Learned estimates of DFT results.

- Rb₆Mg₂Nb₄Tl₃Ga₃S₂₀ [P4bm]: ML-DD-RSH-CAM with spin-orbit coupling estimated Eg 2.9 eV